Estimates for ideal, clean interfaces

Task: estimate the surrogate r2SCAN+rVV10 result for VIr3 (110) (Pm-3m)/GeSe (001) (Pnma) (remark: this method failed a lab check: work of separation).
Answer: ideal work of separation (W_sep) 2.75 J m-2

Q: What does surrogate r2SCAN+rVV10 give for Rh (100) (Fm-3m)/La4Ti3O12 (10-14) (R-3) (remark: this method failed a lab check: work of separation)?
A: The ideal work of separation (W_sep) is 1.44 J m-2.

Q: What does surrogate r2SCAN+rVV10 give for Pm-3m MgAu(110) on Pm-3m SrZrO3(110) (remark: this method failed a lab check: work of separation)?
A: The ideal work of separation (W_sep) is 1.44 J m-2.

Task: estimate the surrogate r2SCAN+rVV10 result for Ru (0001) (P6_3/mmc)/Ag2BaSnS4 (010) (I222) (remark: this method failed a lab check: work of separation).
Answer: ideal work of separation (W_sep) 2.18 J m-2

Q: What does surrogate r2SCAN+rVV10 give for BAs (110) (F-43m)/GeSe (100) (Pnma)?
A: The ideal work of separation (W_sep) is 0.86 J m-2.

Q: What does surrogate r2SCAN+rVV10 give for TaO2 (110) (P4_2/mnm)/Cu (111) (Fm-3m)?
A: The ideal work of separation (W_sep) is 1.49 J m-2.

Q: What does surrogate r2SCAN+rVV10 give for Im-3m Fe(111) on I41md TaAs(001)?
A: The ideal work of separation (W_sep) is 4.85 J m-2.

Q: What does surrogate r2SCAN+rVV10 give for YAg (110) (Pm-3m)/HoTl (111) (Pm-3m)?
A: The ideal work of separation (W_sep) is 1.93 J m-2.

Q: What does surrogate r2SCAN+rVV10 give for ZrO2 (100) (P4_2/nmc)/Sr3SiO5 (100) (P4/ncc)?
A: The ideal work of separation (W_sep) is 1.71 J m-2.

Task: estimate the surrogate r2SCAN+rVV10 result for TiAl (001) (P4/mmm)/K2SiF6 (111) (Fm-3m) (remark: this method failed a lab check: work of separation).
Answer: ideal work of separation (W_sep) 0.14 J m-2

Task: estimate the surrogate r2SCAN+rVV10 result for TmAu (111) (Pm-3m)/TiSi2 (010) (Fddd).
Answer: ideal work of separation (W_sep) 3.12 J m-2

Q: What does surrogate r2SCAN+rVV10 give for Si2CN4 (100) (Aea2)/C (110) (Fd-3m)?
A: The ideal work of separation (W_sep) is 2.07 J m-2.